1. P63/mmc Ti3SiC2(0001) on P63/mmc Co(0001): ML-r2SCAN+rVV10 (remark: this method failed a lab check) work of separation 5.01 J/m2
2. Ge2Sb2Se5(0001) (P-3m1) with a monoclinic HfZrO4(001) [ferroelectric hafnia (100)] overlayer: ML-r2SCAN+rVV10 (remark: this method failed a lab check) work of separation 0.34 J/m2
3. BaZrO3(110) with a Hf(0001) overlayer: ML-r2SCAN+rVV10 (remark: this method failed a lab check) work of separation 2.16 J/m2
4. BaSnO3(110) with a BaCu2S2(100) overlayer: ML-r2SCAN+rVV10 (remark: this method failed a lab check) work of separation 1.37 J/m2
5. bcc W(100) with a PdCoO2(01-15) overlayer: ML-r2SCAN+rVV10 (remark: this method failed a lab check) work of separation 4.61 J/m2
6. AlWO4(20-1) with a LiNbO2(0001) overlayer: ML-r2SCAN+rVV10 (remark: this method failed a lab check) work of separation 1.11 J/m2
7. FeSe2(001) with a ScPdSb(110) overlayer: ML-r2SCAN+rVV10 (remark: this method failed a lab check) work of separation 1.60 J/m2
8. Pnma NiSi(001) on P213 RuSi(110): ML-r2SCAN+rVV10 (remark: this method failed a lab check) work of separation 3.46 J/m2
9. CoSi2(110) with a Bi2Se3O10(100) overlayer, fit 2: ML-r2SCAN+rVV10 (remark: this method failed a lab check) work of separation 1.53 J/m2
10. AlInP2(001) [zincblende (100)] with a Ti2AlC(0001) overlayer, fit 3: ML-r2SCAN+rVV10 (remark: this method failed a lab check) work of separation 3.00 J/m2
11. MgSe2(100) with an Y2C3(110) overlayer: ML-r2SCAN+rVV10 (remark: this method failed a lab check) work of separation 2.87 J/m2
12. B4C(010) with a NbSe2(0001) overlayer: ML-r2SCAN+rVV10 (remark: this method failed a lab check) work of separation 1.43 J/m2
13. GaAs(100) with a NbB2(0001) overlayer: ML-r2SCAN+rVV10 (remark: this method failed a lab check) work of separation 3.43 J/m2
14. LuTaO4(010) with a HfTe2(0001) overlayer: ML-r2SCAN+rVV10 (remark: this method failed a lab check) work of separation 0.30 J/m2
15. BeSiN2(010) with a ScPd3(110) overlayer: ML-r2SCAN+rVV10 (remark: this method failed a lab check) work of separation 2.38 J/m2
16. ZrOS(100) with a Li(100) overlayer: ML-r2SCAN+rVV10 (remark: this method failed a lab check) work of separation 2.03 J/m2